Crystal	Symmetry	Case	Theory	Remark	Result
CeB4O6(OH)2Cl	Cc	-	ML-r²SCAN+U, with HSE06's ε∞	-	static relative permittivity 9.8
amorphous La0.6Y0.4O1.5	-	-	ML-r²SCAN+rVV10	a learned potential made the glass	ρ 5.78 g/cc
monoclinic nickel phosphorus trisulfide (001)/monoclinic arsenic triselenide (010) stack	-	-	ML-r²SCAN+rVV10 with HSE06 band edges	-	valence band offset (NiPS3 relative to As2Se3) -1.13 eV
fergusonite praseodymium orthoniobate	-	substitutional Cr impurity at the Nb site	ML-DD-RSH-CAM	further charges may be stable; 4f levels left out	charge-state transition level (−/0) referenced to the VBM 2.74 eV
C10H10F2S2	P-1	-	ML-r²SCAN+rVV10	-	hole mass 5.0 mₑ
Ag2HfSe3	C2/m, no. 12	neutral Se vacancy defect, Se-rich	ML-r²SCAN+rVV10	-	energy of formation 2.13 eV
K2Ag2GeSe4	Fddd, no. 70	Vac(Ag) migration, ion charge: 1, path: the easiest	ML-r²SCAN on a learned potential's paths	-	migration energy barrier 0.65 eV
ZnCdAu4O8	C2/c, no. 15	-	ML-r²SCAN	-	static relative permittivity 10.6
C28H26Si2	P-1	-	ML-r²SCAN+rVV10	-	B0 11.0 GPa
Sr3Ca3As2P4	P-62m, no. 189	-	ML-r²SCAN+rVV10	-	electron effective mass m* 0.30 mₑ
SrS3O9	P21, no. 4	-	ML-PBE0	-	predicted E_gap 5.78 eV
PbBe2BPO7	Pc, no. 7	neutral O vacancy defect, O-rich	ML-r²SCAN	-	energy of formation 5.21 eV